A fitted model's guesses for known or invented materials

| formula | symmetry | system | functional | remark | result |
|---|---|---|---|---|---|
| amorphous Zr64Y16W20 | - | - | ML-r2SCAN | a learned potential made the glass; the modulus is about 15% above a fully relaxed glass's | Young's modulus 65 GPa |
| non-crystalline Al2O3-HfO2-ZrO2 (molar ratio 38.9:56.9:4.2) | - | - | ML-r²SCAN with HSE06's shift | a learned potential made the glass; this method failed a lab check | estimated Tauc gap 5.72 eV |
| rhombohedral AgScO2(11-20)/tetragonal ZrO2(101) heterointerface | - | - | ML-r²SCAN+rVV10 with HSE06 band edges | - | valence offset (film less substrate) 1.66 eV |
| rhombohedral BiCoO3 | R3c, rhombohedral | - | ML-r²SCAN+U | - | hole mass 2.57 m_e |
| triclinic Co2O7Ta2 | P1, triclinic | - | ML-r²SCAN+U | - | estimated band gap 2.85 eV |
| monoclinic O9Pb3Ti2Zr | Cm, monoclinic | point defect Al(Ti) | ML-r²SCAN with HSE06 band edges | further charges may be stable | transition level above valence band (0/-1) 0.26 eV |
| amorphous Fe68Zr24Al8 oxide | - | - | ML-r2SCAN | a learned potential made the glass | static dielectric constant 17.1 |
| CuInS2 | I-42d | Mg on Cu's site | ML-r²SCAN with HSE06 band edges | further charges may be stable | transition level above valence band (+1/0) 1.16 eV |
| a-Mo58Co32Si10 | - | - | ML-r2SCAN | a learned potential made the glass | density 9.33 g/cm³ |
| Ca3Cu8Ag | R3m | neutral Cu vacancy, Cu-rich | ML-r2SCAN | - | formation energy 0.70 eV |
| Y0.5Bi0.5ScO3/Ba0.5Sr0.5GeO3 grown on PbZr0.5Ti0.5O3(001) | - | - | an ML model of a dielectric-dependent hybrid + spin-orbit coupling | this method failed a lab check | electron barrier from the first layer into the second -3.19 eV |
| BL Ni2SbTe2 | - | - | ML-r²SCAN+rVV10 | this method failed a lab check | work of separation 0.423 J/m² |
| CaSr3Sb2O | I4mm | - | ML-r²SCAN+rVV10 | without LO-TO splitting | highest zone-center phonon 307 cm-1 |
| Al2BaGe2O8 feldspar | - | vanadium on the Ge site, growth conditions giving the lowest defect formation energy | ML-r²SCAN with HSE06 band edges | further charges may be stable | formation energy with Fermi level in mid gap 0.03 eV |
| cubic PbSe(100) with a cubic CaO(100) overlayer, lattice match 2 | - | - | ML-r²SCAN+rVV10 | this method failed a lab check | work of separation 0.52 J/m² |
| tetragonal Pd4Y5Zn | P4/mmm, tetragonal | - | ML-r2SCAN | - | shear modulus 33.8 GPa |
| La0.7Si0.3O0.37N0.86 on SiGe | - | - | ML-r²SCAN with hybrid band edges | a learned potential made the glass; this method failed a lab check | electron barrier 1.25 eV |
| HfMg7Ti3Mo2N14 | C2 | - | ML-r2SCAN | - | shear modulus 122 GPa |
| Ag2MgSnS4 | P-1 | (100) surface, from the bulk band edges | ML-r2SCAN | - | ionization potential 6.17 eV |
| tetragonal B2Co2Dy | I4/mmm, tetragonal | - | ML-r2SCAN | - | bulk modulus 166 GPa |
| non-crystalline Mg0.73Hf0.27O0.96N0.21 | - | - | ML-r2SCAN | a learned potential made the glass | static dielectric constant 13.9 |
| monoclinic AsHf2Rh2Sb | Pm, monoclinic | - | ML-r2SCAN | - | electron effective mass 0.48 m_e |
| TbMoO4Cl | C2/m | (001) surface, from the bulk band edges | ML-HSE06 | 4f levels left out | ionization potential 9.07 eV |
| rock-salt PaAs(100) with a rutile RuO2(100) overlayer | - | - | ML-r²SCAN+rVV10 | this method failed a lab check | work of separation 4.15 J/m² |
| CuBe2GaTe4 | I-42m | - | ML-r2SCAN | - | electronic permittivity by r2SCAN 8.7 |
| Cs2SnO3 | Cmce | (010) surface | ML-r²SCAN+rVV10 | - | surface energy 0.30 J/m2 |
| orthorhombic BeH10K4Rb2Zn | Pmc21, orthorhombic | - | ML-r2SCAN | - | formation energy -0.29 eV/atom |
| CaGaTiN3 | Cc | temperature: 300 | ML-r2SCAN | - | mean lattice thermal conductivity with one isotope of each element at 300 K by the Boltzmann equation in r2SCAN 14.3 W/(m K) |
| non-crystalline S41Se27Te21Si11 | - | - | ML-r²SCAN+D3 | a learned potential made the glass | formation energy -0.16 eV/atom |
| Na2Si2O5 | Aem2 | - | ML-r2SCAN | - | electron effective mass 0.51 m_e |
| non-crystalline GeO2-CaO (molar ratio 61:39) | - | - | ML-r²SCAN+rVV10 | a learned potential made the glass | formation energy -2.30 eV/atom |
| amorphous Si16Te80S4 | - | - | ML-r²SCAN+rVV10 | a learned potential made the glass | formation energy 0.03 eV/atom |